{"formula": "BeOF₃", "sg": "P2₁2₁2₁", "case": "at T = 300 K", "xc": "ML-DFT-r2SCAN", "phonon thermal conductivity of the isotopically pure crystal [W/(m K)]": 1.54}
{"formula": "Na₄Ba₁₆Te₇Se₃O₄₈", "sg": "Cm", "case": "at T = 300 K", "xc": "ML-DFT-r2SCAN", "phonon thermal conductivity of the isotopically pure crystal [W/(m K)]": 0.85}
{"formula": "MgPbK₂O₄", "sg": "P2/m", "case": "at T = 300 K", "xc": "ML-DFT-r2SCAN", "phonon thermal conductivity of the isotopically pure crystal [W/(m K)]": 4.7}
{"formula": "wurtz-stannite CdLi₂GeO₄", "case": "at T = 300 K", "xc": "ML-DFT-r2SCAN", "phonon thermal conductivity of the isotopically pure crystal [W/(m K)]": 7.2}
{"formula": "K₂SiF₆", "sg": "C2/c", "case": "at T = 300 K", "xc": "ML-DFT-r2SCAN", "phonon thermal conductivity of the isotopically pure crystal [W/(m K)]": 1.05}
{"formula": "Rb3Gd2UAsO10", "sg": "Pc", "case": "at 300 K", "xc": "ML-DFT-r2SCAN", "phonon thermal conductivity of the isotopically pure crystal [W/(m K)]": 1.58}
{"formula": "InSc₃Te₄S₂", "sg": "C2/m", "case": "at T = 300 K", "xc": "ML-r2SCAN+rVV10", "phonon thermal conductivity of the isotopically pure crystal [W/(m K)]": 1.70}
{"formula": "ScBiSe₃", "sg": "P2₁/m", "xc": "ML-r2SCAN+rVV10", "r2SCAN-BTE orientationally averaged lattice thermal conductivity at 300 K in the isotopically pure limit [W/(m K)]": 2.03}
{"formula": "Mg4Th3TiO12", "sg": "P-1", "case": "at 300 K", "xc": "ML-DFT-r2SCAN", "phonon thermal conductivity of the isotopically pure crystal [W/(m K)]": 3.7}
{"formula": "BiInKCs₂P", "sg": "Ima2", "case": "temperature: 300", "xc": "ML-r2SCAN+rVV10", "r2SCAN-BTE orientationally averaged lattice thermal conductivity at 300 K in the isotopically pure limit [W/(m K)]": 0.48}
{"formula": "NiCo₃Na₁₀F₂₀", "sg": "Cmmm", "case": "at T = 300 K", "xc": "ML-r2SCAN+U", "phonon thermal conductivity of the isotopically pure crystal [W/(m K)]": 1.94}
{"formula": "BaGeOF₂", "sg": "C2/m", "case": "at T = 300 K", "xc": "ML-r2SCAN+rVV10", "phonon thermal conductivity of the isotopically pure crystal [W/(m K)]": 2.12}
{"formula": "C₁₂H₁₄CuN₄O₄", "sg": "Fdd2", "case": "at T = 300 K", "xc": "ML-r2SCAN+rVV10", "phonon thermal conductivity of the isotopically pure crystal [W/(m K)]": 1.20}
{"formula": "ZnBaO₂", "sg": "Pbca", "case": "temperature: 300", "xc": "ML-DFT-r2SCAN", "r2SCAN-BTE orientationally averaged lattice thermal conductivity at 300 K in the isotopically pure limit [W/(m K)]": 1.94}
{"formula": "SnMn₃O₄F₂", "sg": "Pnma", "case": "at T = 300 K", "xc": "ML-r2SCAN+U", "phonon thermal conductivity of the isotopically pure crystal [W/(m K)]": 3.3}
{"formula": "Zr₆Hf₃Ge₂P₂N₁₈", "sg": "C2/c", "case": "at T = 300 K", "xc": "ML-DFT-r2SCAN", "phonon thermal conductivity of the isotopically pure crystal [W/(m K)]": 4.5}
{"formula": "KSc6Zr2N9", "sg": "Cmmm", "case": "temperature: 300", "xc": "ML-DFT-r2SCAN", "r2SCAN-BTE orientationally averaged lattice thermal conductivity at 300 K in the isotopically pure limit [W/(m K)]": 10.9}
{"formula": "Be₂AcSmO₅", "sg": "P2₁/c", "case": "at T = 300 K", "xc": "ML-DFT-r2SCAN", "phonon thermal conductivity of the isotopically pure crystal [W/(m K)]": 2.34}
{"formula": "AlRaH₅", "sg": "Pnma", "case": "at T = 300 K", "xc": "ML-DFT-r2SCAN", "phonon thermal conductivity of the isotopically pure crystal [W/(m K)]": 2.85}
{"formula": "Ca₄P₂S", "sg": "I-42d", "case": "at T = 300 K", "xc": "ML-DFT-r2SCAN", "phonon thermal conductivity of the isotopically pure crystal [W/(m K)]": 2.35}
{"formula": "Ga₄GeS₇", "sg": "Cmc2₁", "case": "temperature: 300", "xc": "ML-DFT-r2SCAN", "r2SCAN-BTE orientationally averaged lattice thermal conductivity at 300 K in the isotopically pure limit [W/(m K)]": 3.22}
{"formula": "InRb₃SeS₂", "sg": "P2₁/m", "case": "at T = 300 K", "xc": "ML-DFT-r2SCAN", "phonon thermal conductivity of the isotopically pure crystal [W/(m K)]": 0.43}
{"formula": "Tb2O3", "sg": "Ia-3", "case": "at 300 K", "xc": "ML-DFT-r2SCAN", "phonon thermal conductivity of the isotopically pure crystal [W/(m K)]": 12.4}
{"formula": "Ra2SiO4", "sg": "P213", "xc": "ML-DFT-r2SCAN", "r2SCAN-BTE orientationally averaged lattice thermal conductivity at 300 K in the isotopically pure limit [W/(m K)]": 0.92}